# Predictions of a model fitted to DFT for real and hypothetical materials (not calculations)

formula, functional, valence band discontinuity ΔEv (positive if higher in SrSnO3) [eV]
SrSnO3(010) [Pnma]/Ba2In2O5(100) [Ima2], ML-r2SCAN+rVV10 with HSE06 band edges, -2.18